Output of a DFT surrogate for real and hypothetical materials.

According to ML-r2SCAN, monoclinic O6Si2Zr(11-1) surface (C2/c, monoclinic) (from the bulk band edges) has an ionisation energy of 8.71 eV.
According to ML-HSE06, monoclinic Cs2PbTe2(001) surface (P21/c, monoclinic) (from the bulk band edges) has an ionisation energy of 3.77 eV.
According to ML-HSE06, monoclinic AlCrLa3S7(100) surface (P21, monoclinic) (from the bulk band edges) has an ionisation energy of 4.38 eV.
At the ML-r2SCAN level, triclinic Ba4S7W3(010) surface (P-1, triclinic) (from the bulk band edges) shows an ionisation energy of 2.60 eV.
According to ML-HSE06, monoclinic AgHgLiSe4Si(001) surface (P21/c, monoclinic) (from the bulk band edges) has an ionisation energy of 6.01 eV.
According to ML-r2SCAN, tetragonal CdMg4S5(1110) surface (I-4m2, tetragonal) (from the bulk band edges) has an ionisation energy of 6.53 eV.
According to ML-HSE06, the (011) surface of C18H24N4O8S2 (P-1) (from the bulk band edges) has an ionisation energy of 6.41 eV.
At the ML-HSE06 level, monoclinic Ag3P7Sn(10-1) surface (P21/m, monoclinic) (from the bulk band edges) shows an ionisation energy of 5.10 eV.